Estimated by a model fitted to DFT

Crystal & Theory & Work of separation W$_{sep}$ [J/m^2] \\
\hline
Pnma PtSi(101) on a Pm$\bar{3}$m VTc(110) substrate & ML-r2SCAN+rVV10 & 3.87 \\
P4/nmm PrOCl(001) on a P4/nmm LaSF(001) substrate & ML-r2SCAN+rVV10 & 0.89 \\